Approximate values from a learned model for materials that may not exist (not calculations)

| Crystal | Symmetry | Case | Functional | Remark | Result |
|---|---|---|---|---|---|
| HfNbSi6 | I-43m | - | ML-DFT-r2SCAN | - | estimated energy gap 0.00 eV |
| La0.5Y0.5InO3–SrSnO3 heterointerface (substrate: YScO3(001)) | - | - | an ML model of a dielectric-dependent hybrid + spin-orbit coupling | this method failed a lab check | band offset VBM(La0.5Y0.5InO3) − VBM(SrSnO3) 0.95 eV |
| Sr4SbAsO | I4mm | C on As's site | ML-DFT-HSE06 | further charges may be stable | ε(+1/0) − Ev 0.44 eV |
| Ga2SnNb2S6 | R32 | - | ML-r2SCAN+rVV10 | - | Drude plasma frequency 1.76 eV |
| amorphous As52Ti48 oxynitride with 17% N | - | - | ML-DFT-r2SCAN | a learned potential made the glass | formation energy per atom (ΔEf) -2.08 eV per atom |
| TiWO5 | Cc | (010) face | ML-DFT-r2SCAN | - | VBM depth below vacuum 7.88 eV |
| calcium metatantalate | P42/mnm | - | ML-DFT-r2SCAN | - | optical permittivity ε_opt 4.63 |
| Y3Mg2VS8 | R-3 | - | ML-DFT-r2SCAN | - | estimated energy gap 0.65 eV |
| gold | - | dilute limit of Ba doping | ML-DFT-r2SCAN | - | solution energy E_sol (elemental solute reference) -0.27 eV |
| Pd3Te2 (010) (Cmcm)/MgTe2 (110) (Pa-3) interface | - | - | ML-r2SCAN+rVV10 with HSE06 band edges | this method failed a lab check | Schottky barrier height for electrons 0.98 eV |
| melt-quenched amorphous Ta79H21 (density 1.629 g/cm³) | - | - | ML-r2SCAN+rVV10 | a learned potential made the glass | formation energy per atom (E_form) 0.07 eV per atom |
| RhPdAl | I4mm | (100) face | ML-RPBE | - | E_ads of CO (RPBE) -1.61 eV |
| Bi4Nb2O11 | P-1 | - | ML-DFT-r2SCAN | - | effective mass (holes) 4.7 m0 |
| Cu2CoFe3(AsO4)6 | R3 | - | ML-DFT-HSE06 | - | estimated energy gap 1.32 eV |
| Ba3BeO4 | Pbcm | (100) face | ML-r2SCAN+rVV10 | - | E_surf 0.75 J/m^2 |
| CrNb4V2GeO20 | P2 | - | ML-r2SCAN+rVV10 | - | incompressibility 74 GPa |
| SiO2/HfO2 (amorphous, oxide dipole layer with Ba/Be = 75/25) | - | - | ML-DFT-r2SCAN | a learned potential made the glass; this method failed a lab check; the HfO2 is largely crystalline | threshold voltage shift ΔVth -1.161 V |
| SrCdSb4O8 | P213 | - | ML-DFT-HSE06 | - | estimated energy gap 3.83 eV |
| a-Nb0.9Hf0.1Te2.1N0.23/GaN gate stack | - | - | ML-r2SCAN with hybrid band edges | a learned potential made the glass; this method failed a lab check | electron tunneling barrier 0.83 eV |
| ThMnO4 | Cmc21 | - | ML-DFT-HSE06 | - | heat of formation -2.79 eV per atom |
| barium superoxide | C2 | - | ML-DFT-HSE06 | - | optical permittivity ε_opt 2.82 |
| SrCa6Zn2Ni3Ge10 | C2 | - | ML-DFT-r2SCAN | - | rigidity modulus 39.6 GPa |
| Mg3Zr4Si2 | P21 | - | ML-DFT-PBEsol | - | incompressibility 85 GPa |
| ordered Hf0.5Zr4.5VSb3 | R3m | - | ML-DFT-r2SCAN | - | Drude plasma frequency 1.83 eV |
| RaSnLa2Ga2O8 | P-1 | (011) face | ML-DFT-r2SCAN | - | VBM depth below vacuum 4.54 eV |
| Al4Y2S9 | P-3c1 | - | ML-r2SCAN+rVV10 | - | average linear thermal expansion coefficient at 300 K 8.6 10⁻⁶/K |
| zinc diphosphate | C2/m | - | ML-r2SCAN, without spin-orbit coupling, averaged at 300 K, over all directions | - | average hole effective mass 1.77 m0 |
| V2Al5C5 | P63/mmc | C vacancy hopping, path: the easiest | ML-r2SCAN on a learned potential's paths | - | E_mig 2.21 eV |
| SbZrF7 | P21 | (001) face | ML-r2SCAN+rVV10 | - | VBM depth below vacuum 8.72 eV |
| Mo2RuB2 | P4/mbm | (Ru_Mo + Mo_Ru) defect complex, charge: 0 | ML-DFT-r2SCAN | - | energy required to interchange two atoms on nearby lattice sites 1.07 eV |
| YMg2Zn19 | R3m | (Y_Mg + Mg_Y) defect complex, charge: 0 | ML-DFT-r2SCAN | - | energy required to interchange two atoms on nearby lattice sites 0.41 eV |
| La3Ta3NbInO15 | P1 | - | ML-DFT-r2SCAN | - | static εr 49.0 |